Crystal	Space group	Case	Method	Remark	Result
single-layer HfSe<sub>2</sub> contacted by Sc(0001)	-	-	ML-r²SCAN+rVV10 with HSE06 band edges	this method failed a lab check	Φ<sub>Bn</sub> 0.16 eV
Li8Ti4PN7	P2/m	-	ML-r²SCAN	-	effective mass of a hole (m*<sub>h</sub>) 0.51 m0
NaMoO2(PO4)	P21/c	-	ML-r²SCAN	-	effective mass of a hole (m*<sub>h</sub>) 9.8 m0
single-layer BiOCl contacted by Ta(110)	-	-	ML-r²SCAN+rVV10 with HSE06 band edges	this method failed a lab check	Φ<sub>Bn</sub> -0.45 eV
CaCu3ZnSi	P2/m	-	ML-r²SCAN	-	bulk modulus B 98 GPa
Ni<sub>7</sub>PtGa<sub>16</sub>S<sub>32</sub>	C2/m	-	ML-r²SCAN	-	high-frequency dielectric constant ε<sub>∞</sub> (r2SCAN) 7.15
Y<sub>5</sub>Ho<sub>5</sub>Bi<sub>8</sub>	P4<sub>3</sub>32	-	ML-r²SCAN+rVV10	-	Drude plasma energy ħΩ_p 2.52 eV
Mg<sub>2</sub>CdTe<sub>3</sub>	Imm2	-	ML-G0W0 with spin-orbit coupling	-	estimated band gap E<sub>g</sub> 3.03 eV
SiS3Cl12OF2	R3	-	ML-r²SCAN+rVV10	-	estimated band gap E<sub>g</sub> 3.14 eV
(101) Mg<sub>2</sub>Bi<sub>8</sub>O<sub>15</sub> surface	C2/c	-	ML-r²SCAN	-	surface energy γ 0.43 J/m2
NiRhAl	Cmcm	-	ML-PBEsol	-	rigidity modulus 90 GPa
As2TeS2	P21	-	ML-r²SCAN	-	ε(0) 11.7
AlSbTe2Pd5	P42/nnm	(101) surface	ML-RPBE	-	CO adsorption energy using the revised PBE functional of Hammer, Hansen and Nørskov -0.79 eV
Zn<sub>12</sub>NiV<sub>7</sub>O<sub>32</sub>	Cm	-	ML-r²SCAN	-	estimated band gap E<sub>g</sub> 0.54 eV
NdMnF<sub>5</sub>	C2/c	-	ML-r²SCAN+U	-	effective mass of electrons 0.80 m0
Rb4ZnBi2	R-3m	(10-14) surface	ML-r²SCAN+rVV10	-	IP 2.61 eV
glassy silicon boron yttrium oxynitride (Si<sub>0.39</sub>B<sub>0.36</sub>Y<sub>0.25</sub>O<sub>0.678</sub>N<sub>0.678</sub>)	-	-	ML-r²SCAN+rVV10	a learned potential made the glass	energy of formation ΔE<sub>f</sub> -2.11 eV per atom
HgZn<sub>3</sub>Te<sub>4</sub>	P6<sub>3</sub>mc	-	ML-r²SCAN+rVV10	-	formation enthalpy -0.44 eV per atom
(111) Er<sub>3</sub>FeGe<sub>3</sub> surface	Cmcm	-	ML-RPBE	-	energy of nitrogen adsorption with the revised Perdew–Burke–Ernzerhof (RPBE) functional -1.07 eV
glassy boron oxynitride (BO<sub>0.673</sub>N<sub>0.551</sub>)	-	-	ML-r²SCAN with HSE06's shift	a learned potential made the glass; this method failed a lab check	estimated optical band gap (Tauc) 5.20 eV
YB<sub>6</sub>(110)/WO<sub>3</sub>(001) interface	-	-	ML-r²SCAN+rVV10 with HSE06 band edges	this method failed a lab check	Φ<sub>Bn</sub> -0.83 eV
Y<sub>2</sub>Mg<sub>4</sub>P<sub>12</sub>Rh<sub>21</sub>	R3m	-	ML-r²SCAN	-	formation enthalpy -0.90 eV per atom
SrHfMg<sub>5</sub>Zr<sub>2</sub>N<sub>8</sub>	P2<sub>1</sub>/c	-	ML-r²SCAN	-	ε(0) 43.6
Mg<sub>5</sub>Sc<sub>2</sub>Be<sub>5</sub>In<sub>4</sub>Bi<sub>2</sub>	Cmce	-	ML-r²SCAN	-	rigidity modulus 35.9 GPa
LaSb(100) covered by NiS(02-21)	-	-	ML-r²SCAN+rVV10	this method failed a lab check	work of separation 1.30 J/m2
Cu<sub>2</sub>BeSiS<sub>4</sub>	I-42m	Si-site P	ML-r²SCAN with HSE06 band edges	further charges may be stable	(0/1−) acceptor level above the valence band 1.46 eV
Al<sub>12</sub>Zn<sub>7</sub>Pt<sub>10</sub>	Ima2	-	ML-r²SCAN	-	formation enthalpy -0.78 eV per atom
diamond-structured C(001)/Hf(0001) interface	-	-	ML-r²SCAN+rVV10 with HSE06 band edges	-	Φ<sub>Bn</sub> 4.09 eV
AgTiBr3·H2O	Cc	-	ML-HSE06	-	estimated band gap E<sub>g</sub> 2.58 eV
Al<sub>2</sub>CTe	I-42d	Cu interstitial	an ML model of the study of a defect (r²SCAN, against HSE06's band edges)	further charges may be stable	mid-gap defect formation energy in the most favourable chemical-potential limit 1.30 eV
Ga3Fe8B18	Cmmm	-	ML-r²SCAN+rVV10	-	formation enthalpy -0.10 eV per atom
KGa<sub>9</sub>Sn<sub>2</sub>O<sub>16</sub>	R-3m	-	ML-r²SCAN	-	rigidity modulus 40.9 GPa